Surrogate-model predictions

Fm-3m SnTe(100) on top of Pn-3m SiC₂N₄(100) was studied in ML-predicted r2SCAN+rVV10, where its W_sep equals 0.51 J/m^2.
Fm-3m GdSb(100) on top of C2/c LuNbO₄(110) was studied in ML-predicted r2SCAN+rVV10 (remark: this method failed a lab check: work of separation), where its W_sep equals 1.19 J/m^2.
Within ML-predicted r2SCAN+rVV10, CuAu(101) on top of V-terminated V₃Si(111) (remark: this method has passed no lab check, and failed one on pairs that react) is found to have a W_sep of 3.49 J/m^2.
Within ML-predicted r2SCAN+rVV10, CuZn(110) on top of Na₂O(110) (remark: this method failed a lab check: a work of adhesion's change between two substrates) is found to have a W_sep of 1.38 J/m^2.
P2₁/c Co₂Al₉(011) on top of Pmc2₁ AlGaN₂(010) [wurtzite (10-10)] was studied in ML-predicted r2SCAN+rVV10 (remark: this method failed a lab check: work of separation), where its W_sep equals 2.43 J/m^2.
Within ML-predicted r2SCAN+rVV10, Pnma Ni₂Ge(001) on top of P6/mmm BaAg₅(0001) is found to have a W_sep of 2.44 J/m^2.
Within ML-predicted r2SCAN+rVV10, Fm-3m Ni(110) on I4/mmm VNi3(101) is found to have a W_sep of 5.5 J/m^2.
Within ML-predicted r2SCAN+rVV10, P6₃22 Ni₃N(0001) on top of F-43m AgI(111)A (remark: this method failed a lab check: work of separation) is found to have a W_sep of 1.34 J/m^2.
Within ML-predicted r2SCAN+rVV10, Pm-3m CoGa(110) on top of I4/m Ta₄N₅(100) is found to have a W_sep of 2.37 J/m^2.
Y(0001) on top of Mo₂N(100) was studied in ML-predicted r2SCAN+rVV10 (remark: this method has passed no lab check, and failed one on pairs that react), where its W_sep equals 2.91 J/m^2.
Within ML-predicted r2SCAN+rVV10, Pm-3m ZrIr₃(111) on top of Pm-3n Cr₃Si(111) is found to have a W_sep of 5.01 J/m^2.
Fd-3m YPt₂(100) on top of Fd-3m YIr₂(100) was studied in ML-predicted r2SCAN+rVV10, where its W_sep equals 5.01 J/m^2.
Within ML-predicted r2SCAN+rVV10, Ta(110) on top of Mo₂C(101) (remark: this method has passed no lab check, and failed one on pairs that react) is found to have a W_sep of 4.95 J/m^2.
Pm-3n Nb₃Au(100) on top of Cmc2₁ Ca₃Ti₂O₇(100) was studied in ML-predicted r2SCAN+rVV10 (remark: this method failed a lab check: work of separation), where its W_sep equals 1.99 J/m^2.
Fm-3m GdSb(100) on top of Pm-3m BaSnO₃(110) was studied in ML-predicted r2SCAN+rVV10 (remark: this method failed a lab check: work of separation), where its W_sep equals 1.74 J/m^2.
Within ML-predicted r2SCAN+rVV10, P6₃/mmc Nb₂AlC(0001) on top of F-43m BP(110) (remark: this method failed a lab check: work of separation) is found to have a W_sep of 3.59 J/m^2.